orthorhombic Gd₃GaS₆ (space group Cmc2₁, No. 36) | ML-r2SCAN meta-GGA | maximum integrated spin magnetization within an atomic sphere 7.0 μ_B
triclinic V₄PdPt₅ (space group P-1, No. 2) | ML-r2SCAN meta-GGA | maximum integrated spin magnetization within an atomic sphere 1.4 μ_B
monoclinic Y₂MnGe₂ (space group C2/m, No. 12) | ML-r2SCAN meta-GGA | maximum integrated spin magnetization within an atomic sphere 3.7 μ_B
orthorhombic Sc₂Mn₃Zn₉N₄ (space group Cmcm, No. 63) | ML-r2SCAN meta-GGA | maximum integrated spin magnetization within an atomic sphere 3.1 μ_B
rhombohedral Mg₅Mn₄Co₉As₂O₃₂ (space group R-3, No. 148) | ML-r2SCAN+U | maximum integrated spin magnetization within an atomic sphere 2.8 μ_B
La2MnPt7P3 (space group I-4m2) | ML-r2SCAN meta-GGA | maximum integrated spin magnetization within an atomic sphere 4.3 μ_B
monoclinic VY₅Pt₆ (space group C2/m, No. 12) | ML-r2SCAN meta-GGA | maximum integrated spin magnetization within an atomic sphere 2.0 μ_B
tetragonal WVPt₁₄ (space group P4/mmm, No. 123) | ML-r2SCAN meta-GGA | maximum integrated spin magnetization within an atomic sphere 1.4 μ_B
monoclinic Mn₃OF₁₁ (space group Pc, No. 7) | ML-r2SCAN+U+rVV10 | maximum integrated spin magnetization within an atomic sphere 2.7 μ_B
orthorhombic MnRuCu (space group Pnma, No. 62) | ML-r2SCAN meta-GGA | maximum integrated spin magnetization within an atomic sphere 3.6 μ_B
monoclinic Co₄ZnIr₃ (space group C2/m, No. 12) | ML-r2SCAN meta-GGA | maximum integrated spin magnetization within an atomic sphere 2.1 μ_B
monoclinic K₃Ca₂UO₆ (space group C2/m, No. 12) | ML-r2SCAN+rVV10 | maximum integrated spin magnetization within an atomic sphere 0.9 μ_B